Estimates only: a machine-learned model predicted what each named method would give, and no value below is a calculation or measurement. Some random noise has been added.

The entry for Pd at an interstitial site placed at the amorphous Lu0.8Ti0.2O1.6-on-Si(001) interface (remark: an idealized interface; a learned potential made the glass) records the surrogate r2SCAN solute segregation energy (energy with the dopant at its preferred interface site less that with it in the semiconductor) as about -0.2 eV.
Entry for an interface between ZrSi and Ge(111) containing one In atom in place of a host Ge atom (remark: an idealized interface): surrogate r2SCAN segregation energy (negative when the best interface site is more stable than a site inside the semiconductor) = about -1.0 eV.
When an interface between amorphous Ga2O3 and Si3Ge(001) containing one O atom in an interstitial position (remark: an idealized interface; a learned potential made the glass) is treated with surrogate r2SCAN, the segregation energy (dopant energy at the best interface site minus that inside the semiconductor) is -0.5 eV.
If surrogate r2SCAN is used for one Be atom in place of a host Si atom at the junction of amorphous Ta0.9Nb0.1O2.5 and Si(001) (remark: an idealized interface; a learned potential made the glass), the resulting interface segregation energy (lowest-energy interface site minus semiconductor bulk site) is about -1.2 eV.
For the Pt_i defect located at the Ge(001)/Cd boundary (remark: an idealized interface), the energy of segregation (dopant at the optimal interface site minus dopant in the semiconductor) expected from surrogate r2SCAN is -2.1 eV.
Going by surrogate r2SCAN, the interfacial dopant segregation energy for an interstitial C atom at the Si(110) face beneath a layer of Ga (remark: an idealized interface) should be -2.2 eV.
For one Al atom in place of a host Ge atom in the interfacial region of Nb/Ge(111) (remark: an idealized interface), we find the surrogate r2SCAN interface segregation energy (lowest-energy interface site minus semiconductor bulk site) to be -1.0 eV.
If you need the energy of segregation (dopant at the optimal interface site minus dopant in the semiconductor) for C on a host lattice site at the boundary between Si(110) and a film of Os (remark: an idealized interface), surrogate r2SCAN gives about -0.54 eV.
Surrogate r2SCAN puts the bulk-to-interface transfer energy (dopant energy at the best interface site minus that in the semiconductor) for one Li atom in an interstitial position where ZrIr3 meets Si(111) (remark: an idealized interface) at about -0.75 eV.
We report the surrogate r2SCAN solute segregation energy (energy with the dopant at its preferred interface site less that with it in the semiconductor) for interstitial Zn at the boundary between SiGe(110) and a film of V5Si3 (remark: an idealized interface) as -2.5 eV.
System: a single N interstitial at the NiB/Ge(110) interface (remark: an idealized interface); functional: surrogate r2SCAN; dopant segregation energy (positive if the dopant prefers the semiconductor interior to every interface site): -1.45 eV.
Evaluating the bulk-to-interface transfer energy (dopant energy at the best interface site minus that in the semiconductor) for an interstitial Cr atom at the plane of contact between Cu3Se2 and Si(001) (remark: an idealized interface) with surrogate r2SCAN gives -0.6 eV.
